Estimated by a model fitted to DFT

* hafnium pentatelluride (010) on SrMg₂Bi₂(0001): surrogate r²SCAN+rVV10 (remark: this method failed a lab check: work of separation) work of separation 0.36 J/m²
* CuBSe₂(103) on tantalum pentoxide (111): surrogate r²SCAN+rVV10 work of separation 0.56 J/m²
* lanthanum bismuthide (100) on magnesium tungstate (010): surrogate r²SCAN+rVV10 (remark: this method failed a lab check: work of separation) work of separation 0.97 J/m²
* trinickel boride (001) on niobium digermanide (101̄0): surrogate r²SCAN+rVV10 work of separation 4.2 J/m²
* I41md NbAs(001) on Cmcm Hf3AlN(021): surrogate r²SCAN+rVV10 work of separation 4.35 J/m²
* tantalum monoboride (010) on cubic lanthanum(111): surrogate r²SCAN+rVV10 work of separation 3.5 J/m²
* HfSiS(001) on nickel carbide (112̄3): surrogate r²SCAN+rVV10 work of separation 1.91 J/m²
* gadolinium titanate (100) on rubidium tetrafluoroaluminate (001): surrogate r²SCAN+rVV10 work of separation 0.46 J/m²
* P6/mmm TiB2(0001) on P42/n Zr3Si(100): surrogate r²SCAN+rVV10 work of separation 5.15 J/m²
* A15 tungsten(111) on nickel(111): surrogate r²SCAN+rVV10 work of separation 4.9 J/m²
* boron subphosphide (101̄1) on barium antimonate (101̄1): surrogate r²SCAN+rVV10 work of separation 2.63 J/m²
* I4/m Ti4O5(001) on Fd-3m ScNi2(100): surrogate r²SCAN+rVV10 work of separation 2.96 J/m²
* P-3m1 TiTe2(0001) on P63/mmc K3As(0001): surrogate r²SCAN+rVV10 (remark: this method failed a lab check: work of separation) work of separation 0.51 J/m²
* Fm-3m HfO2(111) on Fm-3m PbS(100): surrogate r²SCAN+rVV10 work of separation 0.53 J/m²
* P63/mmc ScTe(10-10) on P4/mbm YB4(100): surrogate r²SCAN+rVV10 work of separation 1.06 J/m²
* lithium(111) on ruthenium(101̄1): surrogate r²SCAN+rVV10 work of separation 2.89 J/m²
* niobium monoxide (100) on barium zincate (011̄2): surrogate r²SCAN+rVV10 (remark: this method failed a lab check: work of separation) work of separation 2.2 J/m²
* MgAg(100) on copper gallium diselenide (110): surrogate r²SCAN+rVV10 (remark: this method failed a lab check: work of separation) work of separation 1.21 J/m²
* Pca21 HfO2(100) on Fm-3m RbI(110): surrogate r²SCAN+rVV10 work of separation 0.43 J/m²
* scandium antimonide (100) on magnesium silicon arsenide (101): surrogate r²SCAN+rVV10 (remark: this method failed a lab check: work of separation) work of separation 0.83 J/m²
* 4H silicon carbide (112̄0) on InGaN₂(010) [wurtzite (10-10)]: surrogate r²SCAN+rVV10 work of separation 2.72 J/m²
* cobalt monosilicide (100) on boron oxide (011̄1): surrogate r²SCAN+rVV10 (remark: this method failed a lab check: work of separation) work of separation 0.34 J/m²
* Ta₂GaC(0001) on beryllium oxide (0001)B: surrogate r²SCAN+rVV10 (remark: this method failed a lab check: work of separation) work of separation 2.07 J/m²
* gold(100) on zinc telluride (100): surrogate r²SCAN+rVV10 (remark: this method failed a lab check: work of separation) work of separation 1.07 J/m²
* Cmcm NiB(110) on F-43m CuI(110): surrogate r²SCAN+rVV10 (remark: this method failed a lab check: work of separation) work of separation 1.32 J/m²
* PdCu₃(100) on molybdenum mononitride (101̄0): surrogate r²SCAN+rVV10 work of separation 3.13 J/m²
* hexagonal boron nitride (0001) on silicon disulfide (100): surrogate r²SCAN+rVV10 work of separation 0.16 J/m²
* ditungsten boride (211) on Ti₂AlN(0001): surrogate r²SCAN+rVV10 work of separation 5.43 J/m²
* cesium tellurium bromide (100) on calcium titanate (010): surrogate r²SCAN+rVV10 work of separation 0.24 J/m²
* NbPd₃(001) on calcium iodide (0001): surrogate r²SCAN+rVV10 (remark: this method failed a lab check: work of separation) work of separation 0.58 J/m²
* dysprosium(101̄0) on SRO(010): surrogate r²SCAN+rVV10 work of separation 5.12 J/m²
* Co₂MnAl(111) on lead iodide (0001) [4H polytype]: surrogate r²SCAN+rVV10 (remark: this method failed a lab check: work of separation) work of separation 0.89 J/m²